Properties predicted by machine learning for known or invented materials.

With ML-DFT-r2SCAN, we obtain for a (001)-oriented surface of Tl2S3 in Pbcn (from the bulk band edges) a valence band maximum below the vacuum level of 4.61 eV.
With ML-DFT-HSE06, we obtain for Mg3Zn12ScOF31 in Cm an estimated VBM–CBM gap of 5.08 eV.
With ML-r2SCAN+rVV10 with HSE06 band edges, we obtain for rhombohedral BaSnF6(10-10) on a TiO2(101) (I41/amd) substrate a VBM of the film relative to the substrate of -2.95 eV.
With ML-r2SCAN+rVV10 with HSE06 band edges, we obtain for the marcasite-type NiSb2(010)/chalcopyrite AgAlTe2(110) interface (remark: this method failed a lab check) an n-type SBH of 1.23 eV.
With ML-r2SCAN+U, we obtain for a (100)-oriented surface of LiCaCo2O4 in Cmc21 an E_surf of 1.02 J/m^2.
Calculations on Cs2NaRhH6 in P-3m1 with ML-DFT-r2SCAN yield an effective mass of a hole (m*_h) of 33 m_0.
With ML-DFT-HSE06, we obtain for Ca4Mg3CdN4I4 in P-3m1 an estimated VBM–CBM gap of 2.75 eV.
With ML-DFT-r2SCAN, we obtain for La3Pt3Ga8 in C2/m an unscreened plasma frequency of 3.03 eV.
With an ML model of a dielectric-dependent hybrid+SOC, we obtain for Sr0.5Pb0.5Zr0.75Ti0.25O3/KTa0.25Nb0.75O3 on K0.5Ag0.5SbO3(001) (remark: this method failed a lab check) a VBM of the first layer relative to the second layer of 1.07 eV.
Calculations on AlAc2RhO6 in C2/m with ML-DFT-HSE06 yield an estimated VBM–CBM gap of 3.16 eV.
With ML-r2SCAN with HSE06's shift, we obtain for amorphous Si65Ba18Pb17 oxynitride with 46% N (remark: a learned potential made the glass; this method failed a lab check) an estimated Tauc gap energy E_T of 3.66 eV.
Calculations on the MgCu2-type HfMo2(110)/olivine-type BeAl2O4(100) interface with ML-r2SCAN+rVV10 with HSE06 band edges (remark: this method failed a lab check) yield an n-type SBH of 4.12 eV.
With ML-DFT-r2SCAN, we obtain for Co2(SO4)3 in P-1 an effective mass of a hole (m*_h) of 13.0 m_0.
Calculations on a (10-10)-oriented surface of V2Co2Re7AgIr in P-62m with ML-DFT-r2SCAN yield an E_surf of 2.71 J/m^2.
With ML-r2SCAN+U, we obtain for Al4FeCo3TeO14 in P-1 an effective mass of a hole (m*_h) of 8.9 m_0.
With ML-DFT-r2SCAN, we obtain for BaMnTaN3 in Pna21 a high-frequency dielectric constant ε_∞ (r2SCAN) of 6.60.
Calculations on glassy HfO2-In2O3-Nb2O5-ZrO2 (16.7 mol% In2O3, 14.1 mol% ZrO2 and 11.5 mol% Nb2O5, balance HfO2) with ML-r2SCAN+rVV10 (remark: a learned potential made the glass) yield a Young modulus of 124 GPa.
Calculations on a (111)-oriented surface of RhTl in Pm-3m with ML-DFT-r2SCAN yield a WF of 4.31 eV.
With ML-r2SCAN+rVV10 with HSE06 band edges, we obtain for the MgCu2-type ScNi2(100)/β-ZrMo2O8(001) interface (remark: this method failed a lab check) an n-type SBH of 0.36 eV.
Calculations on a (01-18)-oriented surface of SrPd2Ga in R-3m with an ML model of the study of adsorption in HSE06 (starting from r2SCAN's structures) yield a H adsorption energy (HSE06) of -0.48 eV.
With ML-r2SCAN+rVV10, we obtain for Na(110) on an YB2(10−11) substrate (remark: this method failed a lab check) an interfacial work of separation of 0.98 J/m^2.
With ML-DFT-HSE06, we obtain for double perovskite Tb2NiMnO6 a high-frequency dielectric constant of 5.33.
With ML-r2SCAN with hybrid band edges, we obtain for amorphous BLaO3 on 4H-SiC (remark: a learned potential made the glass; this method failed a lab check) a CBM of the insulator relative to the semiconductor of 1.37 eV.
With ML-DFT-r2SCAN, we obtain for Li8Te2SeS in I4/mmm an estimated VBM–CBM gap of 3.01 eV.
Calculations on As migration by the vacancy mechanism in Ca3Al2As4 in C2/c (charge: -3, path: the easiest) with ML-r2SCAN+rVV10 on a learned potential's paths yield a migration energy barrier of 0.92 eV.
Calculations on Sr2SeBr2 in P63mc with ML-r2SCAN+rVV10 yield an effective mass of electrons of 0.58 m_0.
Calculations on glassy SiO2-MgO-Al2O3 (35 mol% MgO and 13 mol% Al2O3, balance SiO2) with ML-DFT-r2SCAN (remark: a learned potential made the glass) yield a static relative permittivity of 6.61.
With ML-HSE06+SOC, we obtain for the interface of Sn0.09375Ge0.90625 with Ge0.6875Si0.3125, (110) orientation, at the in-plane lattice constant of InAs0.625P0.375 (remark: this method failed a lab check) a VBM of the first layer relative to the second layer of 0.15 eV.
Calculations on Na2PtS2 in Immm with ML-DFT-r2SCAN yield an effective mass of a hole (m*_h) of 1.32 m_0.
Calculations on the (201) surface of ErAu2Ge in Pnma with ML-DFT-r2SCAN yield an E_surf of 1.00 J/m^2.
Calculations on a (100)-oriented surface of Mn2SnS4 in Cmmm (from the bulk band edges) with ML-DFT-HSE06 yield a valence band maximum below the vacuum level of 6.22 eV.
With ML-r2SCAN and r2SCAN+rVV10, we obtain for Ag2MnSiSe4 in Pc an ε(0) of 9.1.